Calculated results with some random noise added

{"formula": "α-quartz SiO2", "sg": "P3221", "case": "Al on Si's site next to interstitial Na", "xc": "approximate HSE06 hybrid DFT", "transition level above valence band (+1/0) [eV]": 0.98}